1. Al<sub>5</sub>SnSb<sub>6</sub>P [P-3]: ML-r²SCAN+rVV10 shifted to the HSE06 gap direct-transition absorption coefficient α(589 nm) 10.6 per μm
2. O<sub>8</sub>H<sub>10</sub>N<sub>4</sub> [P2<sub>1</sub>/c]: ML-r²SCAN+rVV10 shifted to the HSE06 gap direct-transition absorption coefficient α(589 nm) 0.0 per μm
3. InAl<sub>2</sub>As<sub>3</sub> [P-4m2]: ML-r²SCAN shifted to the HSE06 gap direct-transition absorption coefficient α(589 nm) 0.5 per μm
4. Mn3Ga4SnI12 [P-1]: ML-r²SCAN+rVV10 shifted to the HSE06 gap direct-transition absorption coefficient α(589 nm) 0.0 per μm
5. SeI [Cmcm]: ML-r²SCAN+rVV10 shifted to the HSE06 gap direct-transition absorption coefficient α(589 nm) 7.4 per μm
6. NaYbCl<sub>3</sub> [Pm-3m]: ML-r²SCAN+rVV10 shifted to the HSE06 gap direct-transition absorption coefficient α(589 nm) 0.0 per μm
7. MgZn<sub>2</sub>Ga<sub>3</sub>P<sub>3</sub>O<sub>15</sub> [C2/c]: ML-r²SCAN shifted to the HSE06 gap direct-transition absorption coefficient α(589 nm) 0.0 per μm
8. C<sub>14</sub>H<sub>9</sub>N<sub>3</sub>O<sub>3</sub> [P2<sub>1</sub>]: ML-r²SCAN+rVV10 shifted to the HSE06 gap direct-transition absorption coefficient α(589 nm) 0.0 per μm
9. Al3In4GaAs2P6 [P-1]: ML-r²SCAN shifted to the HSE06 gap direct-transition absorption coefficient α(589 nm) 0.5 per μm
10. GdScFe<sub>2</sub>W<sub>2</sub>O<sub>12</sub> [Immm]: ML-r²SCAN shifted to the HSE06 gap direct-transition absorption coefficient α(589 nm) 0.0 per μm
11. Na<sub>9</sub>Ce<sub>3</sub>Pu<sub>6</sub>VSe<sub>18</sub>S<sub>4</sub> [C2/m]: ML-r²SCAN+rVV10 shifted to the HSE06 gap direct-transition absorption coefficient α(589 nm) 6.5 per μm
12. ScIn<sub>3</sub>Se<sub>2</sub>S<sub>4</sub> [P-1]: ML-r²SCAN+rVV10 shifted to the HSE06 gap direct-transition absorption coefficient α(589 nm) 0.3 per μm